compound, theory, remark, work per unit area to separate the interface into two free surfaces [J m⁻²]
cubic TiN(100) on a cubic GaAs(100) substrate, ML-r²SCAN+rVV10, this method failed a lab check, 1.1